Output of a DFT surrogate (not first-principles results).

Compound; Symmetry; Functional; Smallest intraband plasma frequency [eV]
Ba2V9Zn16Ge3Pd; R3, #146; ML-r2SCAN; 1.0
Ni3CuAg4; P4/mmm, #123; ML-r2SCAN; 5.0
Cr6RhNi5; Immm, #71; ML-r2SCAN; 2.8
ordered Hf0.5Zr0.5AgGe2; P4mm, #99; ML-r2SCAN; 3.6
Ca5Ga2As2; Cmce, #64; ML-r2SCAN; 0.9
ordered Mg5Zr0.5Ti0.5Pd3Pt3; Cmmm, #65; ML-r2SCAN; 3.5
MnIrSiO6; C222_1, #20; ML-r2SCAN+U; 0.7
VPtZn; Cmcm, #63; ML-r2SCAN; 2.5
Ho2ScO3; Immm; ML-r2SCAN; 4.3
Mo2TaPd8; C2/m, #12; ML-r2SCAN; 2.4
Y2TeAu3As4; P-4m2, #115; ML-r2SCAN; 1.5
Y2FeZnC; P4/mmm; ML-r2SCAN; 2.4
La4Ge2Te; I-42d, #122; ML-r2SCAN; 1.5
La3Ga4Br; I4/mcm, #140; ML-r2SCAN; 2.2
BaSc4Pd5; P4/mmm, #123; ML-r2SCAN; 2.7
Ta2Ti2Cu2NiPt2; Cm; ML-r2SCAN; 2.1
Au9Al2Sn; P-6m2; ML-r2SCAN; 5.6
Y2Pt4AsGe3; P-4m2, #115; ML-r2SCAN; 3.4
NaFeP; P4/nmm, #129; ML-r2SCAN; 0.4
Ca2Y3Zn6Ga3Fe7; R-3m, #166; ML-r2SCAN; 1.7
Y2FePtO7; Imma; ML-r2SCAN+U; 0.8
SrCu2AsS4; I-42m; ML-r2SCAN; 1.3
Y2Mo2Ge2As; C2/m, #12; ML-r2SCAN; 2.1
Zr15Zn3Cr2B2Pt9; P3m1; ML-r2SCAN; 1.3
CaAu4Ga2; I4/mmm, #139; ML-r2SCAN; 5.6
Ti2CaZn2; P-3m1, #164; ML-r2SCAN; 1.5
Ba2Mg2Zn2Fe4Cu3; P2/m, #10; ML-r2SCAN; 1.8
La2Pd3GaAl4; P-4m2; ML-r2SCAN; 2.5
Y3Zn2Ga9; Immm, #71; ML-r2SCAN; 3.7
OsRu2Sb2; I4/mmm, #139; ML-r2SCAN; 2.7
HfGa7Ge2; I4/mmm; ML-r2SCAN; 5.1
Sr2La3Ni2; C2/m, #12; ML-r2SCAN; 1.8